Estimates for ideal, clean interfaces

| Compound | Functional | Remark | Work of separation [J m-2] |
|---|---|---|---|
| Na(110) bonded to TiAl-terminated antiperovskite-structured Ti₃AlC(111) | estimated r2SCAN+rVV10 | this method has passed no lab check, and failed one on pairs that react | 1.21 |
| Al₆Ge₅(101̄1) (R3̄c) deposited on ScAlN₂(100) (Pmc2₁) [wurtzite (11-20)] | estimated r2SCAN+rVV10 | - | 2.12 |
| RuO₂(110) (P4₂/mnm) deposited on TaIr₃(100) (Pm3̄m) | estimated r2SCAN+rVV10 | - | 3.81 |
| Ta₂Si(211) (I4/mcm) deposited on RbCl(110) (Fm3̄m) | estimated r2SCAN+rVV10 | this method failed a lab check: work of separation | 0.56 |
| Fe(110) bonded to litharge-structured SnO(001) | estimated r2SCAN+rVV10 | this method failed a lab check: a work of adhesion's change between two substrates | 1.81 |
| Bi₃Se₄(0001) (R3̄m) deposited on Cu(100) (Fm3̄m) | estimated r2SCAN+rVV10 | - | 1.67 |
| Ba₂PbO₄(001) (I4/mmm) deposited on Ba₂ZnAs₂(010) (Ibam) | estimated r2SCAN+rVV10 | - | 0.68 |
| Y(0001) bonded to Si-terminated 312 MAX-structured Ti₃SiC₂(0001) | estimated r2SCAN+rVV10 | this method has passed no lab check, and failed one on pairs that react | 3.82 |
| Sr(101̄0) (P6₃/mmc) deposited on NbIr(101) (P4/mmm) | estimated r2SCAN+rVV10 | - | 2.07 |
| Pa(101) (I4/mmm) deposited on Mg(101̄0) (P6₃/mmc) | estimated r2SCAN+rVV10 | - | 2.08 |
| Ti₂Se(100) (Pnnm) deposited on CsAu(110) (Pm3̄m) | estimated r2SCAN+rVV10 | this method failed a lab check: work of separation | 1.32 |
| V₃Sn(110) (Pm3̄n) deposited on Pt₂Si(112) (I4/mmm) | estimated r2SCAN+rVV10 | - | 4.86 |
| P213 PtAl(110) on Fm-3m CaF2(110) | estimated r2SCAN+rVV10 | this method failed a lab check: work of separation | 1.07 |
| P63/mmc AuSn(10-10) on P6/mmm LaGa2(10-12) | estimated r2SCAN+rVV10 | - | 2.07 |
| CaTe(100) (Fm3̄m) deposited on BaHCl(001) (P4/nmm) | estimated r2SCAN+rVV10 | - | 0.74 |
| HgF₂(110) (Fm3̄m) deposited on BaSiN₂(010) (Cmce) | estimated r2SCAN+rVV10 | - | 1.28 |
| I-42m V3S(110) on P42/mnm MgSb2O6(100) | estimated r2SCAN+rVV10 | this method failed a lab check: work of separation | 3.4 |
| Ti₂N(110) (P4₂/mnm) deposited on AcH₂(111) (Fm3̄m) | estimated r2SCAN+rVV10 | - | 1.93 |
| Pm-3m PrMg(110) on Fm-3m TaC(100) | estimated r2SCAN+rVV10 | - | 2.22 |
| In₂Si₂O₇(010) (C2/m) deposited on RbDyO₂(101̄1) (R3̄m) | estimated r2SCAN+rVV10 | - | 1.37 |
| VIr₃(100) (Pm3̄m) deposited on MoS₂(0001) (P6₃/mmc) | estimated r2SCAN+rVV10 | this method failed a lab check: work of separation | 2.18 |
| ZrO₂(001) (P4₂/nmc) deposited on HgI₂(001) (P4₂/nmc) | estimated r2SCAN+rVV10 | - | 0.23 |
| P-421c Pd4S(110) on Fm-3m Ag(100) | estimated r2SCAN+rVV10 | - | 2.82 |
| Zr₂Si(001) (I4/mcm) deposited on TaNi₂(001) (I4/mmm) | estimated r2SCAN+rVV10 | - | 4.26 |
| Im-3m V(110) on P4/nmm LaCuOSe(102) | estimated r2SCAN+rVV10 | this method failed a lab check: work of separation | 2.31 |
| YGe(001) (Cmcm) deposited on NdHg(110) (Pm3̄m) | estimated r2SCAN+rVV10 | - | 1.76 |
| AuSn₄(010) (Ccce) deposited on Pb(111) (Fm3̄m) | estimated r2SCAN+rVV10 | - | 0.96 |
| LiGa(111) (Fd3̄m) deposited on NbN(101̄1) (P6̄m2) | estimated r2SCAN+rVV10 | - | 2.53 |
| Fe₂B(101) (I4/mcm) deposited on Cu₂HgGeS₄(110) (I4̄2m) | estimated r2SCAN+rVV10 | this method failed a lab check: work of separation | 1.7 |
| Fm-3m PtIn2(111) on Fm-3m Ni(100) | estimated r2SCAN+rVV10 | - | 2.58 |
| La₂BiO₂(103) (I4/mmm) deposited on Ta₂AlC(0001) (P6₃/mmc) | estimated r2SCAN+rVV10 | - | 2.35 |
| Y(0001) bonded to orthorhombic perovskite-structured CaZrO₃(001) | estimated r2SCAN+rVV10 | this method failed a lab check: a work of adhesion's change between two substrates | 1.79 |